Machine-learning estimates, not calculations

ML-predicted r2SCAN+rVV10 gives Im-3m Cs(100) on Fm-3m Cu(111) a work of separation of 0.8 J m-2.
ML-predicted r2SCAN+rVV10 predicts that Sr(001) on V-ended VB2(0001) (aluminium diboride structure) (remark: this method has passed no lab check, and failed one on pairs that react) has a work of separation of 1.6 J m-2.
ML-predicted r2SCAN+rVV10 gives cubic V(111) on a hexagonal Mg(0001) substrate a work of separation of 2.5 J m-2.
ML-predicted r2SCAN+rVV10 predicts that hexagonal VP(101̄0) on a cubic RuTe₂(100) substrate (remark: this method failed a lab check: work of separation) has a work of separation of 1.3 J m-2.
ML-predicted r2SCAN+rVV10 gives monoclinic TaS₃(102̄) on a cubic BeTe(110) substrate (remark: this method failed a lab check: work of separation) a work of separation of 0.2 J m-2.
ML-predicted r2SCAN+rVV10 predicts that In(101) on fluorite-structured ThO₂(111) (remark: this method failed a lab check: a work of adhesion's change between two substrates) has a work of separation of 0.5 J m-2.
ML-predicted r2SCAN+rVV10 gives cubic BN(110) on an orthorhombic ZnAs(100) substrate a work of separation of 0.4 J m-2.
ML-predicted r2SCAN+rVV10 gives cubic Pt(111) on a hexagonal Mg(101̄0) substrate a work of separation of 3.7 J m-2.
ML-predicted r2SCAN+rVV10 gives orthorhombic LaRh(010) on an orthorhombic V₃B₄(110) substrate a work of separation of 2.9 J m-2.
ML-predicted r2SCAN+rVV10 predicts that Hf(0001) on cubic perovskite-structured KTaO₃(110) (remark: this method failed a lab check: a work of adhesion's change between two substrates) has a work of separation of 2.3 J m-2.
ML-predicted r2SCAN+rVV10 gives cubic MgAg(110) on a hexagonal TaSi₂(101̄0) substrate a work of separation of 2.2 J m-2.
ML-predicted r2SCAN+rVV10 predicts that cubic CuS₂(110) on a trigonal Pr₂O₂Se(011̄1) substrate (remark: this method failed a lab check: work of separation) has a work of separation of 0.9 J m-2.
ML-predicted r2SCAN+rVV10 predicts that tetragonal TaO₂(100) on a hexagonal Pd₂Si(112̄1) substrate has a work of separation of 1.3 J m-2.
ML-predicted r2SCAN+rVV10 gives R-3m NiBr2(0001) on P-4m2 CdZnTe2(001) [zincblende (100)] a work of separation of 0.2 J m-2.
ML-predicted r2SCAN+rVV10 predicts that cubic Pd(111) on a tetragonal Ta₂Si(101) substrate has a work of separation of 4.8 J m-2.
ML-predicted r2SCAN+rVV10 predicts that R3m MoS2(0001) on I4/mmm PbF4(001) has a work of separation of 0.3 J m-2.
ML-predicted r2SCAN+rVV10 predicts that cubic VRh₃(110) on a cubic Cu(110) substrate has a work of separation of 3.9 J m-2.
ML-predicted r2SCAN+rVV10 predicts that C2/c NdB3O6(10-1) on P4/nmm LaOF(001) has a work of separation of 1.1 J m-2.
ML-predicted r2SCAN+rVV10 gives P-4m2 AlInP2(100) [zincblende (110)] on Fd-3m CoAl2O4(110) a work of separation of 1.8 J m-2.
ML-predicted r2SCAN+rVV10 gives cubic TmIn₃(100) on a cubic LiI(100) substrate (remark: this method failed a lab check: work of separation) a work of separation of 0.5 J m-2.
ML-predicted r2SCAN+rVV10 gives cubic LaH₂(110) on a cubic Cu(111) substrate a work of separation of 1.7 J m-2.
ML-predicted r2SCAN+rVV10 gives tetragonal CuAlS₂(110) on a monoclinic AlNbO₄(110) substrate a work of separation of 1.1 J m-2.
ML-predicted r2SCAN+rVV10 predicts that tetragonal CaCrO₄(101) on a cubic ZnTe(110) substrate has a work of separation of 0.3 J m-2.
ML-predicted r2SCAN+rVV10 gives I41/amd Sn(100) on P63mc MgTe(10-10) (remark: this method failed a lab check: work of separation) a work of separation of 0.5 J m-2.